Machine-learning estimates for possibly hypothetical materials

Cu3NiBi4Te4 (P4/mmm)
functional: ML-r2SCAN+rVV10
absorption of a small sphere in water (400 to 700 nm): 12.9 μm²/μm³